# Values estimated by a neural network for known or invented materials

| formula | symmetry | case | theory | E_surf [J m-2] |
|---|---|---|---|---|
| ZnCu2As4P2I3 | No. 4 | (10-1) surface plane | ML-r2SCAN+rVV10 | 0.28 |
| TiMoB | No. 63 | (101) surface plane | ML-r2SCAN+rVV10 | 3.22 |
| C16H19NO4 | No. 4 | (10-1) surface plane | ML-r2SCAN meta-GGA | 0.07 |
| Ba6Mo2Pt7Rh2 | P1 | (12-1) surface | ML-r2SCAN meta-GGA | 0.75 |